Machine-learning estimates (not simulated directly)

Formula & Theory & Mass per unit volume [g/cm3] \\
\hline
titanium lanthanum silicon oxide glass (La/(Ti+La+Si) = 0.3, Si/(Ti+La+Si) = 0.28) & an ML model of a learned potential & 4.50 \\
amorphous As32Ge13Te55 & an ML model of a learned potential & 5.23 \\
amorphous Si51Te49 oxide & an ML model of a learned potential & 3.56 \\
amorphous Mg44Si40Ta16 oxide & an ML model of a learned potential & 3.75 \\
AlSiON glass (22.9 at.% Al, 15.9 at.% Si, 51.4 at.% O and 9.8 at.% N) & an ML model of a learned potential & 2.73 \\
amorphous Si68Sc14Ta11La7 oxynitride with 6% N & an ML model of a learned potential & 3.35 \\
silicon strontium aluminum oxide glass (Sr/(Si+Sr+Al) = 0.44, Al/(Si+Sr+Al) = 0.08) & an ML model of a learned potential & 3.44 \\
SiYTiON glass (31.5 at.% Si, 4.2 at.% Y, 2.3 at.% Ti, 38.5 at.% O and 23.6 at.% N) & an ML model of a learned potential & 2.98 \\
SiAlON glass (26.8 at.% Si, 10.4 at.% Al, 50.3 at.% O and 12.6 at.% N) & an ML model of a learned potential & 2.55 \\
aluminum silicon yttrium oxide glass (Si/(Al+Si+Y) = 0.29, Y/(Al+Si+Y) = 0.07) & an ML model of a learned potential & 2.88 \\
amorphous Se oxynitride with 32% N & an ML model of a learned potential & 3.75 \\
SiAlLaON glass (27.9 at.% Si, 9.7 at.% Al, 1.2 at.% La, 39.2 at.% O and 22 at.% N) & an ML model of a learned potential & 2.86 \\
S-As-Sb-Se-Ga glass (24 at.% As, 20 at.% Sb, 16 at.% Se and 14 at.% Ga, balance S) & an ML model of a learned potential & 4.56 \\
Ge-Se-Te glass (22 at.% Se and 21 at.% Te, balance Ge) & an ML model of a learned potential & 4.99 \\
amorphous Si57Ti27Y16 oxide & an ML model of a learned potential & 3.09 \\
germanium aluminum oxide glass (Ge$_{0.76}$Al$_{0.24}$O$_{1.88}$) & an ML model of a learned potential & 3.16 \\
magnesium gallium titanium oxide glass (Ga/(Mg+Ga+Ti) = 0.29, Ti/(Mg+Ga+Ti) = 0.05) & an ML model of a learned potential & 3.48 \\
Se-S-Sb-Ge glass (19 at.% S, 8 at.% Sb and 3 at.% Ge, balance Se) & an ML model of a learned potential & 3.93 \\
amorphous La39As38Ta23 oxynitride with 30% N & an ML model of a learned potential & 6.04 \\
amorphous Si36Al31Y23Ti10 oxynitride with 19% N & an ML model of a learned potential & 3.47 \\
As-Se-Ga-Sb glass (32 at.% Se, 21 at.% Ga and 3 at.% Sb, balance As) & an ML model of a learned potential & 4.72 \\
S-Ga-Sb-Ge glass (19 at.% Ga, 14 at.% Sb and 4 at.% Ge, balance S) & an ML model of a learned potential & 3.50 \\
Ge-Te-Ga glass (40 at.% Te and 11 at.% Ga, balance Ge) & an ML model of a learned potential & 5.19 \\
amorphous Ta55Si29Y16 oxynitride with 40% N & an ML model of a learned potential & 6.09 \\